Q: What does an ML model of a dielectric-dependent hybrid + SOC give for the La0.5Bi0.5Ga0.5Sc0.5O3/K0.5Ag0.5Nb0.25Sb0.75O3 interface grown on LaScO3(001) (remark: this method failed a lab check)?
A: The valence band discontinuity ΔEv (positive if higher in La0.5Bi0.5Ga0.5Sc0.5O3) is 0.58 eV.

Task: estimate the ML-r²SCAN with HSE06 band edges result for the TaV2/ZnS(001) metal-semiconductor junction (remark: this method failed a lab check).
Answer: electron Schottky barrier 1.21 eV

Q: What does ML-r2SCAN give for Li and Ir on each other's sites in LiIr2Sn3 (P63/mmc) (charge: 0)?
A: The total energy change on exchanging the positions of two nearby atoms is 1.05 eV.

Q: What does ML-HSE06 give for Sr2HfVO6(10-1) (C2/m) (from the bulk band edges)?
A: The E_vac − E_VBM is 5.88 eV.